Estimates for ideal, clean interfaces

hexagonal LiPd(0001) on a hexagonal Ti5Si3(0001) substrate was studied in surrogate r2SCAN+rVV10, where its work of separation (WoS) equals 3.8 J/m^2.
Within surrogate r2SCAN+rVV10, trigonal ZrTe2(0001) on a cubic Li2Te(111) substrate (remark: this method failed a lab check: work of separation) is found to have a work of separation (WoS) of 0.32 J/m^2.